ML-r2SCAN meta-GGA predicts that La₁₂MgAl₃ in P4/mmm has a highest plasma frequency of 3.37 eV.

ML-r2SCAN meta-GGA gives Cu6AuSi2 in P-62m a lowest plasmon of 15.8 eV.